ML-r²SCAN predicts that Hf18In8Ge2Bi6B3 in P4/nmm has a total density of states (TDOS) at EF of 0.437 per eV per atom.
ML-r²SCAN+rVV10 predicts that Y8GeAs7 in Fm-3m has a total density of states (TDOS) at EF of 0.282 per eV per atom.